{"compound": "orthorhombic NaRu5Si3", "space_group": "Cmcm", "method": "ML-r²SCAN", "formation enthalpy [eV per atom]": -0.32}
{"compound": "triclinic Y2AlZn3P3S3", "space_group": "P-1", "system": "Li at the Zn position, under the most favorable growth conditions for the defect", "method": "ML-r2SCAN with HSE06 band edges", "remark": "further charges may be stable", "defect formation energy E^f for a mid-gap Fermi level [eV]": 0.26}
{"compound": "Ca4TeSe3", "space_group": "R-3m", "method": "ML-r2SCAN and r2SCAN+rVV10", "static k value": 11.1}
{"compound": "CdTiO2F2", "space_group": "Pc", "method": "ML-r2SCANh", "estimated energy gap [eV]": 4.16}